Fe2Ge2Mg (space group Fddd, orthorhombic)
functional: ML-r2SCAN
E_f: 0.03 eV per atom